These calculated values have been blurred a little, so none is exact

According to approximate HSE06, the Al_Hf-Si_Hf pair in HfO2 [Pca21] (remark: the host may rearrange around Al_Hf–Si_Hf(+1)) has a transition level above valence band (+1/0) of 0.92 eV.

At the approximate HSE06 level, one H atom in an interstitial position and the Ga vacancy side by side in monoclinic Ga2O3 (remark: v_Ga–H_i(+2) can rearrange into a lower defect; the host may rearrange around v_Ga–H_i(+2); the host may rearrange around v_Ga–H_i(+1); v_Ga–H_i can rearrange into a lower defect) shows a location of ε(+2/+1) above the valence band edge of 1.25 eV.

At the approximate HSE06 level, Se substituting for Si in silicon shows a ε(+2/+1) above the valence band maximum of 0.92 eV.

At the approximate HSE06 level, F on O's site next to F on O's site in monoclinic ZrO2 [P21/c] (remark: at or just beyond a band edge in HSE06) shows a transition level above valence band (0/-1) of 5.22 eV.